Learned estimates of DFT results for materials that may not exist (not first-principles results).

Ca1 Cs1 O9 P3 in R3 was studied in ML-HSE06, where its estimated band gap equals 7.30 eV. N5 Ni3 Sr6 in P4/nmm was studied in ML-HSE06, where its estimated band gap equals 0.20 eV. Cu1 In1 P4 Si2 in I-42m was studied in ML-HSE06+D3, where its estimated band gap equals 1.21 eV. Within ML-HSE06, Ge3 Pb1 Rb8 S12 in Cm is found to have an estimated band gap of 2.48 eV. Bi1 K1 P2 S7 in P-1 was studied in ML-HSE06, where its estimated band gap equals 3.02 eV. Within ML-HSE06, K2VPu3O12 in P42/m is found to have an estimated band gap of 2.12 eV. C5H13NO7 in P21 was studied in ML-HSE06, where its estimated band gap equals 6.50 eV. Tl3TmF6 in P21/c was studied in ML-HSE06 (remark: 4f levels left out), where its estimated band gap equals 4.85 eV. Be3N2 in Ia-3 was studied in ML-GW (G0W0@r2SCAN), where its estimated band gap equals 5.50 eV. Y9Al3Os4O28 in Cmcm was studied in ML-HSE06, where its estimated band gap equals 2.28 eV. Within ML-HSE06, Pb7H7N5O2S in P-1 is found to have an estimated band gap of 2.16 eV. Within ML-HSE06, As2 Hg2 Zn1 in P-1 is found to have an estimated band gap of 0.00 eV. Cs2 I6 Zr1 in P1 was studied in ML-HSE06+D3, where its estimated band gap equals 2.67 eV. Within ML-HSE06, Al2 As1 Ge2 Na1 Se5 in P3m1 is found to have an estimated band gap of 1.50 eV. Cu2 Mo3 Nb2 O8 in R3m was studied in ML-HSE06, where its estimated band gap equals 0.96 eV. Within ML-HSE06, C8H8ClN3O in P-1 is found to have an estimated band gap of 3.84 eV. TlKI2 in I4/mcm was studied in ML-G0W0 with spin-orbit coupling, where its estimated band gap equals 3.64 eV. Within ML-HSE06, Cl2 H3 I4 N1 S1 in P21/c is found to have an estimated band gap of 1.94 eV. Within ML-HSE06, Ag9O2F14 in P1 is found to have an estimated band gap of 1.42 eV. Within ML-HSE06, Ce2 K3 S6 Y1 in C2/m is found to have an estimated band gap of 3.01 eV. O8 Rb1 Ru5 in P21/c was studied in ML-HSE06, where its estimated band gap equals 0.10 eV. Within ML-HSE06, H1 I1 Rb2 in R-3m is found to have an estimated band gap of 4.34 eV. Within ML-DD-r2SCANH with spin-orbit coupling, Au1 Cu2 S4 Ta1 in Pma2 is found to have an estimated band gap of 2.44 eV. Within ML-DD-r2SCANH with spin-orbit coupling, Hf12GeCr2Te32 in C2 is found to have an estimated band gap of 0.31 eV. Within ML-HSE06, Ce1 Na3 Te8 in R-3m is found to have an estimated band gap of 0.00 eV. Within ML-HSE06, Br8 Ca1 Ge3 in R-3m is found to have an estimated band gap of 3.24 eV. Gd1 Nb1 O4 in Cmc21 was studied in ML-DD-r2SCANH with spin-orbit coupling, where its estimated band gap equals 5.29 eV. Ca4 Co1 Hf5 Nb1 O28 Ti5 in P1 was studied in ML-DD-r2SCANH with spin-orbit coupling, where its estimated band gap equals 4.51 eV. K4ZnCd8Se5S6 in C2/m was studied in ML-HSE06, where its estimated band gap equals 2.25 eV. As8 Ge7 Ni1 Se20 in P3m1 was studied in ML-HSE06, where its estimated band gap equals 0.65 eV. Within ML-HSE06, CaMgPd2In4 in Amm2 is found to have an estimated band gap of 0.00 eV. Within ML-HSE06, Cr5Fe5O18 in I4/mmm is found to have an estimated band gap of 0.78 eV.